ML estimates for materials that may not exist:

ML-r2SCAN+rVV10 run on triclinic RbSiS3 in P-1, #2 finished: hole mass = 2.09 m_e
ML-r²SCAN run on triclinic RhP3S9 in P-1, #2 finished: hole mass = 2.51 m_e
ML-r2SCAN+rVV10 run on C12H24Br2FeN24O6 in P-1 finished: hole mass = 16.9 m_e
ML-r2SCAN+U run on LaNiNpO6 in P-31c finished: hole mass = 4.8 m_e
ML-r2SCAN+rVV10 run on orthorhombic SiBr·H2O in Pmma, #51 finished: hole mass = 1.94 m_e
ML-r²SCAN run on cubic CaGeF6 in Fm-3m, #225 finished: hole mass = 6.9 m_e
ML-r2SCAN+U run on monoclinic Ni2CoLiP2C2O14 in P21/m, #11 finished: hole mass = 11.7 m_e
ML-r²SCAN run on trigonal WOsNaO6 in P3m1, #156 finished: hole mass = 2.49 m_e
ML-r²SCAN run on monoclinic Tl2Np2Ba2RbO10 in P21/c, #14 finished: hole mass = 7.7 m_e
ML-r2SCAN+rVV10 run on monoclinic FeH24Pt3C24Br8N16 in P21/c, #14 finished: hole mass = 7.1 m_e
ML-r2SCAN+rVV10 run on orthorhombic ZnSrCl4 in Pbcn, #60 finished: hole mass = 4.0 m_e
ML-r2SCAN+rVV10 run on KCuS2 in P4/mbm finished: hole mass = 1.70 m_e
ML-r²SCAN run on trigonal LiSbP5PdO16 in P-3, #147 finished: hole mass = 15.8 m_e
ML-r²SCAN run on Cs2SmReN4 in Pc finished: hole mass = 4.1 m_e
ML-r2SCAN+rVV10 run on monoclinic ScCsKCl5 in C2, #5 finished: hole mass = 6.8 m_e
ML-r²SCAN run on trigonal Li2Ag4P4PtS13 in P312, #149 finished: hole mass = 1.68 m_e
ML-r²SCAN run on Tb12Nd6Tm4O35 in P2/m finished: hole mass = 4.0 m_e
ML-r²SCAN run on SrLa2CeSe2F8 in P422 finished: hole mass = 2.21 m_e
ML-HSE06 with spin-orbit coupling where it matters, averaged at 300 K, over all directions run on tetragonal Mg2GeSiP4 in I-4, #82 finished: mean hole mass in HSE06 = 0.59 mₑ
ML-r²SCAN run on trigonal SnMgCa3Te5 in P3m1, #156 finished: hole mass = 0.61 m_e
ML-r2SCAN+U run on monoclinic CeAsO3 in P21/c, #14 finished: hole mass = 30.4 m_e
ML-r²SCAN run on triclinic Na3BP2O8 in P-1, #2 finished: hole mass = 13.0 m_e
ML-r²SCAN run on ZnBiAlO4 in Cmcm finished: hole mass = 1.06 m_e
ML-r²SCAN run on orthorhombic ZrLa2O5 in Pnma, #62 finished: hole mass = 3.4 m_e
ML-r2SCAN, averaged at 300 K, over all directions run on orthorhombic CdMnS2 in Pmc21, #26 finished: mean hole mass = 1.92 mₑ
ML-r2SCAN+rVV10 run on Cs8BaNi5Te10 in Cm finished: hole mass = 4.3 m_e
ML-r2SCAN+rVV10 run on orthorhombic HgLiSCl in Pmma, #51 finished: hole mass = 1.30 m_e
ML-r2SCAN+rVV10 run on triclinic C28H16Na2F8V2O10 in P-1, #2 finished: hole mass = 19.7 m_e
ML-r2SCAN+rVV10 run on monoclinic Mg6P2NCl3 in C2/m, #12 finished: hole mass = 1.61 m_e
ML-r2SCAN+rVV10 run on Pb16H19BiO3 in P-1 finished: hole mass = 0.77 m_e
ML-r2SCAN+U+rVV10 run on monoclinic MnYbH2Cl8 in C2/m, #12 finished: hole mass = 3.20 m_e
ML-r²SCAN run on CaMg3Cd3HgS8 in C2 finished: hole mass = 1.77 m_e